# Output of a DFT surrogate for known or invented materials (not first-principles results)

crystal, method, work of separation without relaxation [J/m²]
monolayer PbI2 on Pb(110), ML-r2SCAN+rVV10, 0.2
NiSi₂(110)/ML MoSe₂, ML-r2SCAN+rVV10, 0.4
NbN(100)/ML MoSi₂N₄, ML-r2SCAN+rVV10, 0.7
As(0001)/ML BiOBr, ML-r2SCAN+rVV10, 0.2
Sb(011̄2)/ML HfS₂, ML-r2SCAN+rVV10, 0.3
ZrTe₂/ML PtTe₂, ML-r2SCAN+rVV10, 0.3
Ta(110)/ML MoS₂, ML-r2SCAN+rVV10, 2.4
ZrTe₂/ML WSi₂N₄, ML-r2SCAN+rVV10, 0.3
monolayer HfSe2 on Ir(111), ML-r2SCAN+rVV10, 1.1
NiSi₂(110)/ML GaS, ML-r2SCAN+rVV10, 0.3
monolayer PbI2 on Mo(100), ML-r2SCAN+rVV10, 2.6
Rh(100)/ML PdS₂, ML-r2SCAN+rVV10, 2.5
Zn(101̄0)/ML PtTe₂, ML-r2SCAN+rVV10, 0.5
Au(110)/ML ZrS₃, ML-r2SCAN+rVV10, 0.7
monolayer MoTe2 on IrTe2, ML-r2SCAN+rVV10, 0.4
monolayer MoS2 on TaN(100), ML-r2SCAN+rVV10, 1.6